Estimates for ideal, clean interfaces

cubic BaTe (100) covered by tetragonal TiAl (110) | estimated r²SCAN+rVV10 (remark: this method failed a lab check: work of separation) | separation work 0.75 J m-2
P4/mmm TiAlN2(110) [rock salt (100)] on Fm-3m La(100) | estimated r²SCAN+rVV10 | separation work 1.61 J m-2
Ir (111) on HfSiO4 (100) (zircon structure) | estimated r²SCAN+rVV10 (remark: this method failed a lab check: a work of adhesion's change between two substrates) | ideal work of separation (W_sep) 1.37 J m-2
Pm-3m MgAg(111) on R-3c Al2O3(0001) | estimated r²SCAN+rVV10 (remark: this method failed a lab check: work of separation) | separation work 2.49 J m-2
Fm-3m CoSi2(110) on Fd-3m LiGa(111) | estimated r²SCAN+rVV10 | separation work 1.64 J m-2
Pm-3m LiTl(110) on I4/mmm Pt2Si(101) | estimated r²SCAN+rVV10 | separation work 2.2 J m-2
cubic Ti2C (111) covered by orthorhombic CuSe2 (010) | estimated r²SCAN+rVV10 | separation work 4.18 J m-2
cubic In2O3 (100) covered by tetragonal Pd4S (001) | estimated r²SCAN+rVV10 (remark: this method failed a lab check: work of separation) | separation work 2.36 J m-2
Fm-3m ScSb(100) on R-3m RbTmO2(10-11) | estimated r²SCAN+rVV10 (remark: this method failed a lab check: work of separation) | separation work 0.41 J m-2
Fm-3m Cu(110) on Fm-3m Ca(111) | estimated r²SCAN+rVV10 | separation work 2.43 J m-2
Fm-3m CaS(100) on C2221 BaNb2O6(021) | estimated r²SCAN+rVV10 | separation work 0.57 J m-2
tetragonal NbRu (110) covered by TaN (11-20) (P-62m) | estimated r²SCAN+rVV10 | separation work 3.99 J m-2
cubic PtIn2 (111) covered by cubic ZrC (100) | estimated r²SCAN+rVV10 | separation work 1.37 J m-2
cubic CoCr2O4 (100) covered by cubic ZnAl2O4 (100) | estimated r²SCAN+rVV10 | separation work 5.45 J m-2
cubic NbRh3 (100) covered by tetragonal V3B2 (201) | estimated r²SCAN+rVV10 | separation work 5.1 J m-2
rhombohedral ZnGeO3 (0001) covered by hexagonal MoP (0001) | estimated r²SCAN+rVV10 (remark: this method failed a lab check: work of separation) | separation work 1.73 J m-2
hexagonal Tc (10-11) covered by monoclinic TaAs2 (20-1) | estimated r²SCAN+rVV10 | separation work 3.68 J m-2
F-43m BN(100) on Pnma SrHfO3(010) | estimated r²SCAN+rVV10 | separation work 2.77 J m-2
cubic TbHg (100) covered by TiSi2 (010) (Cmcm) | estimated r²SCAN+rVV10 | separation work 3.53 J m-2
hexagonal InN (11-20) covered by monoclinic AlNbO4 (001) | estimated r²SCAN+rVV10 | separation work 0.97 J m-2
tetragonal IrO2 (100) covered by hexagonal V2AlC (10-10) | estimated r²SCAN+rVV10 | separation work 3.17 J m-2
hexagonal Co (10-10) covered by tetragonal CuAl2 (110) | estimated r²SCAN+rVV10 | separation work 3.95 J m-2
P42/mnm Ti2N(110) on I41/amd YPO4(100) | estimated r²SCAN+rVV10 (remark: this method failed a lab check: work of separation) | separation work 1.71 J m-2
cubic BaF2 (111) covered by monoclinic LaTaO4 (001) | estimated r²SCAN+rVV10 | separation work 0.9 J m-2